Read every value below as a machine-learned estimate of what the stated method would give, not as a calculation or measurement. Some random noise has been added.

Checked the surrogate HSE06 neutral-pair binding energy for Ge with an extra Zr atom between lattice sites sitting right next to the C-on-Ge substitution and got 0.89 eV.
Modelling the vacancy-dopant cluster Al4V in Ge with surrogate HSE06, one finds that the total neutral-cluster binding energy is 1.8 eV.
The interstitial binding energy (relative to the existing neutral cluster and a distant neutral interstitial, positive if bound) for Ag at an interstitial site attached to the dopant-decorated vacancy Sb2V in Ge, according to surrogate HSE06, is 2.7 eV.
If you need the total vacancy-dopant binding energy for the vacancy-dopant cluster GaCV in germanium (remark: all defects neutral), surrogate HSE06 gives 1.0 eV.
In surrogate HSE06, the pairing energy (isolated neutral defects minus neutral pair, positive if bound) associated with substitutional Al on the Ge site next to Y at a site normally held by Ge in Ge (Fd-3m) is 0.6 eV.
Here the binding energy (neutral pair relative to its separate neutral parts, positive if bound) for the nearest-neighbour configuration of one Fe atom in place of a host Ge atom and one O atom in place of a host Ge atom in germanium is given by surrogate HSE06 as 1.7 eV.
As for H at an interstitial site trapped by the GaV cluster in Si (remark: all defects neutral), the incremental interstitial binding energy with surrogate HSE06 comes out at about 2.4 eV.
The table lists the surrogate HSE06 incremental binding energy (separate cluster and interstitial minus the combined complex, all neutral) for an extra Mo atom between lattice sites held at a single S3V defect in germanium as 2.0 eV.
Result for the nearest-neighbour pair of Zn occupying one Ge site and Zr at an interstitial site in germanium, surrogate HSE06 level, pair binding energy (neutral charge states, negative if unbound): about 1.9 eV.
In the case of the Pd_i defect paired with Ni on the Ge sublattice at nearest-neighbour distance in SiGe, ordered as zinc blende (the real alloy is random), the pair dissociation energy (energy needed to split the neutral pair into isolated neutral defects) from surrogate HSE06 is 1.18 eV.
The table lists the surrogate HSE06 incremental binding energy (separate cluster and interstitial minus the combined complex, all neutral) for an extra H atom between lattice sites trapped by the vacancy-centred Be4V cluster in Si as 1.6 eV.
According to surrogate HSE06, the overall binding energy for the vacancy-dopant cluster GaAsV in germanium (remark: all defects neutral) equals about 2.20 eV.
